Estimated by a model fitted to DFT

cubic Cu3TaS4(100) covered by cubic MgAl2O4(100) was studied in ML-r2SCAN+rVV10, where its ideal work of separation (W_sep) equals 1 J/m².
trigonal AlPO4(10-10) covered by rhombohedral ZnPtF6(01-12) was studied in ML-r2SCAN+rVV10, where its ideal work of separation (W_sep) equals 1.1 J/m².
Within ML-r2SCAN+rVV10, hexagonal Ti3AlC2(0001) covered by monoclinic TaAs2(10-1) is found to have an ideal work of separation (W_sep) of 3.4 J/m².
tetragonal Ti2N(210) covered by tetragonal Hf2Ge(112) was studied in ML-r2SCAN+rVV10, where its ideal work of separation (W_sep) equals 3.7 J/m².
tetragonal V5Si3(101) covered by orthorhombic W2C(010) was studied in ML-r2SCAN+rVV10, where its ideal work of separation (W_sep) equals 5.8 J/m².
rhombohedral Sb(0001) covered by rhombohedral MoB2(10-14) was studied in ML-r2SCAN+rVV10, where its ideal work of separation (W_sep) equals 1.2 J/m².
Within ML-r2SCAN+rVV10, Cmcm TiSi2(001) on R-3m CdCl2(0001) (remark: this method failed a lab check: work of separation) is found to have an ideal work of separation (W_sep) of 0.3 J/m².
Within ML-r2SCAN+rVV10, rhombohedral Bi(01-12) covered by monoclinic Ni3Sn4(100) is found to have an ideal work of separation (W_sep) of 1.6 J/m².
Within ML-r2SCAN+rVV10, orthorhombic TlI(001) covered by cubic Ta(110) (remark: this method failed a lab check: work of separation) is found to have an ideal work of separation (W_sep) of 1.3 J/m².
monoclinic Te2O5(100) covered by cubic BeTe(111)A was studied in ML-r2SCAN+rVV10, where its ideal work of separation (W_sep) equals 1.6 J/m².
Within ML-r2SCAN+rVV10, orthorhombic LaRh(010) covered by tetragonal Zr3Te(100) is found to have an ideal work of separation (W_sep) of 2 J/m².
cubic YP(100) covered by rhombohedral LaCuO3(01-12) was studied in ML-r2SCAN+rVV10, where its ideal work of separation (W_sep) equals 3.6 J/m².
CoAl(110) on NbN(001) (rock salt structure) was studied in ML-r2SCAN+rVV10 (remark: this method has passed no lab check, and failed one on pairs that react), where its separation work equals 2.6 J/m².
Within ML-r2SCAN+rVV10, cubic Rb2Se(110) covered by tetragonal W5Si3(110) (remark: this method failed a lab check: work of separation) is found to have an ideal work of separation (W_sep) of 1 J/m².
tetragonal TaNi2(112) covered by cubic Mo3Ga(100) was studied in ML-r2SCAN+rVV10, where its ideal work of separation (W_sep) equals 4.9 J/m².
trigonal CaMg2N2(10-11) covered by orthorhombic Ni2Si(100) was studied in ML-r2SCAN+rVV10 (remark: this method failed a lab check: work of separation), where its ideal work of separation (W_sep) equals 2.2 J/m².